| Formula | Theory | Remark | Result |
|---|---|---|---|
| KSb₀.₂₅Nb₀.₇₅O₃/LaLu₀.₅Sc₀.₅O₃ heterojunction on LaSc₀.₂₅In₀.₇₅O₃(001) | an ML model of a dielectric-dependent hybrid + spin-orbit coupling | this method failed a lab check | valence band offset of KNb₀.₇₅Sb₀.₂₅O₃ with respect to LaSc₀.₅Lu₀.₅O₃ -0.19 eV |
| CaSnO3/CaTiO3 on SrTiO3(001) | an ML model of a dielectric-dependent hybrid + spin-orbit coupling | this method failed a lab check | valence band offset of CaSnO₃ with respect to CaTiO₃ -0.88 eV |
| NaSbO₃/KTaO₃ heterojunction on Sr₀.₅Pb₀.₅HfO₃(001) | an ML model of a dielectric-dependent hybrid + spin-orbit coupling | this method failed a lab check | valence band offset of NaSbO₃ with respect to KTaO₃ -0.33 eV |
| SrTi₀.₇₅Zr₀.₂₅O₃/PbGe₀.₅Ti₀.₅O₃ heterojunction on LSAT(001) | an ML model of a dielectric-dependent hybrid + spin-orbit coupling | this method failed a lab check | valence band offset of SrZr₀.₂₅Ti₀.₇₅O₃ with respect to PbTi₀.₅Ge₀.₅O₃ -1.10 eV |
| SrTiO₃/AgNbO₃ heterojunction on KTaO₃(001) | an ML model of a dielectric-dependent hybrid + spin-orbit coupling | this method failed a lab check | valence band offset of SrTiO₃ with respect to AgNbO₃ -0.52 eV |
| β-Ga₁.₅In₀.₅O₃/β-Ga₀.₇₅Al₁.₂₅O₃ heterojunction on β-Al₀.₇₅In₀.₅Ga₀.₇₅O₃(2̄01) | an ML model of a dielectric-dependent hybrid + spin-orbit coupling | this method failed a lab check | valence band offset of β-In₀.₅Ga₁.₅O₃ with respect to β-Al₁.₂₅Ga₀.₇₅O₃ 0.46 eV |
| β-Ga₀.₇₅Al₁.₂₅O₃/β-Al₀.₂₅In₀.₂₅Ga₁.₅O₃ heterojunction on β-AlGaO₃(010) | an ML model of a dielectric-dependent hybrid + spin-orbit coupling | this method failed a lab check | valence band offset of β-Al₁.₂₅Ga₀.₇₅O₃ with respect to β-Al₀.₂₅In₀.₂₅Ga₁.₅O₃ -0.13 eV |
| LaIn₀.₇₅Al₀.₂₅O₃/SrZrO₃ heterojunction on SrSnO₃(001) | an ML model of a dielectric-dependent hybrid + spin-orbit coupling | this method failed a lab check | valence band offset of LaAl₀.₂₅In₀.₇₅O₃ with respect to SrZrO₃ 0.73 eV |
| β-Al₁.₂₅In₀.₂₅Ga₀.₅O₃/β-Ga₁.₇₅In₀.₂₅O₃ heterojunction on β-Al₀.₅In₀.₅GaO₃(010) | an ML model of a dielectric-dependent hybrid + spin-orbit coupling | this method failed a lab check | valence band offset of β-Al₁.₂₅In₀.₂₅Ga₀.₅O₃ with respect to β-In₀.₂₅Ga₁.₇₅O₃ -0.11 eV |
| KNbO₃/BiInO₃ heterojunction on PrScO₃(001) | an ML model of a dielectric-dependent hybrid + spin-orbit coupling | this method failed a lab check | valence band offset of KNbO₃ with respect to BiInO₃ -0.55 eV |
| PbTi₀.₂₅Zr₀.₇₅O₃/Ag₀.₅K₀.₅NbO₃ heterojunction on Sr₀.₅Pb₀.₅Hf₀.₇₅Ti₀.₂₅O₃(001) | an ML model of a dielectric-dependent hybrid + spin-orbit coupling | this method failed a lab check | valence band offset of PbZr₀.₇₅Ti₀.₂₅O₃ with respect to K₀.₅Ag₀.₅NbO₃ 0.49 eV |
| β-Al₀.₇₅In₀.₅Ga₀.₇₅O₃/β-Al₁.₂₅In₀.₅Ga₀.₂₅O₃ heterojunction on β-Al₀.₅Ga₁.₅O₃(2̄01) | an ML model of a dielectric-dependent hybrid + spin-orbit coupling | this method failed a lab check | valence band offset of β-Al₀.₇₅In₀.₅Ga₀.₇₅O₃ with respect to β-Al₁.₂₅In₀.₅Ga₀.₂₅O₃ 0.20 eV |
| β-In₀.₅Al₁.₅O₃/β-Ga₁.₇₅In₀.₂₅O₃ heterojunction on β-Al₀.₇₅Ga₁.₂₅O₃(010) | an ML model of a dielectric-dependent hybrid + spin-orbit coupling | this method failed a lab check | valence band offset of β-Al₁.₅In₀.₅O₃ with respect to β-In₀.₂₅Ga₁.₇₅O₃ -0.19 eV |
| KSb₀.₂₅Ta₀.₇₅O₃/AgNbO₃ heterojunction on SrTiO₃(001) | an ML model of a dielectric-dependent hybrid + spin-orbit coupling | this method failed a lab check | valence band offset of KTa₀.₇₅Sb₀.₂₅O₃ with respect to AgNbO₃ -1.32 eV |
| LaAl0.25Sc0.75O3/SrSnO3 on NaSbO3(001) | an ML model of a dielectric-dependent hybrid + spin-orbit coupling | this method failed a lab check | valence band offset of LaAl₀.₂₅Sc₀.₇₅O₃ with respect to SrSnO₃ 0.88 eV |
| PbGe₀.₇₅Ti₀.₂₅O₃/CaSnO₃ heterojunction on K₀.₅Na₀.₅NbO₃(001) | an ML model of a dielectric-dependent hybrid + spin-orbit coupling | this method failed a lab check | valence band offset of PbTi₀.₂₅Ge₀.₇₅O₃ with respect to CaSnO₃ 1.66 eV |
| PbTi₀.₂₅Hf₀.₇₅O₃/LaY₀.₂₅Sc₀.₇₅O₃ heterojunction on SrZrO₃(001) | an ML model of a dielectric-dependent hybrid + spin-orbit coupling | this method failed a lab check | valence band offset of PbHf₀.₇₅Ti₀.₂₅O₃ with respect to LaSc₀.₇₅Y₀.₂₅O₃ 0.85 eV |
| K₀.₅Na₀.₅Ta₀.₂₅Nb₀.₇₅O₃/KNbO₃ heterojunction on SrTiO₃(001) | an ML model of a dielectric-dependent hybrid + spin-orbit coupling | this method failed a lab check | valence band offset of K₀.₅Na₀.₅Ta₀.₂₅Nb₀.₇₅O₃ with respect to KNbO₃ -0.04 eV |
| BaZrO3/Ba0.5Ca0.5Zr0.25Hf0.75O3 on La0.5Bi0.5ScO3(001) | an ML model of a dielectric-dependent hybrid + spin-orbit coupling | this method failed a lab check | valence band offset of BaZrO₃ with respect to Ba₀.₅Ca₀.₅Zr₀.₂₅Hf₀.₇₅O₃ 0.11 eV |
| BiScO₃/YIn₀.₂₅Sc₀.₇₅O₃ heterojunction on BiAl₀.₅Lu₀.₅O₃(001) | an ML model of a dielectric-dependent hybrid + spin-orbit coupling | this method failed a lab check | valence band offset of BiScO₃ with respect to YSc₀.₇₅In₀.₂₅O₃ 1.03 eV |
| SrTi₀.₅Sn₀.₅O₃/Pb₀.₅Ba₀.₅TiO₃ heterojunction on La₀.₅Bi₀.₅In₀.₅Lu₀.₅O₃(001) | an ML model of a dielectric-dependent hybrid + spin-orbit coupling | this method failed a lab check | valence band offset of SrSn₀.₅Ti₀.₅O₃ with respect to Ba₀.₅Pb₀.₅TiO₃ -0.91 eV |
| β-Al₁.₂₅In₀.₂₅Ga₀.₅O₃/β-Ga₀.₇₅Al₁.₂₅O₃ heterojunction on β-AlGaO₃(010) | an ML model of a dielectric-dependent hybrid + spin-orbit coupling | this method failed a lab check | valence band offset of β-Al₁.₂₅In₀.₂₅Ga₀.₅O₃ with respect to β-Al₁.₂₅Ga₀.₇₅O₃ -0.06 eV |
| LaLuO₃/Y₀.₅Bi₀.₅Sc₀.₇₅Lu₀.₂₅O₃ heterojunction on BaSnO₃(001) | an ML model of a dielectric-dependent hybrid + spin-orbit coupling | this method failed a lab check | valence band offset of LaLuO₃ with respect to Y₀.₅Bi₀.₅Sc₀.₇₅Lu₀.₂₅O₃ -0.46 eV |
| PbHfO₃/Ca₀.₅Sr₀.₅ZrO₃ heterojunction on Sr₀.₅Pb₀.₅HfO₃(001) | an ML model of a dielectric-dependent hybrid + spin-orbit coupling | this method failed a lab check | valence band offset of PbHfO₃ with respect to Sr₀.₅Ca₀.₅ZrO₃ 1.25 eV |